Estimates for ideal, clean interfaces

compound	theory	remark	ideal work of separation (W_sep) [J/m²]
PdCu3(111) [Pm-3m] grown on BaS(100) [Fm-3m]	ML-r2SCAN+rVV10	this method failed a lab check: work of separation	1.06
Os(0001) [P6_3/mmc] grown on W5Si3(110) [I4/mcm]	ML-r2SCAN+rVV10	-	5.95
Ba3P2O8(0001) [R-3m] grown on LaSF(001) [P4/nmm]	ML-r2SCAN+rVV10	-	0.3
Cs2P3(001) [Fmmm] grown on Ga2O3(10-11) [R-3c]	ML-r2SCAN+rVV10	-	0.66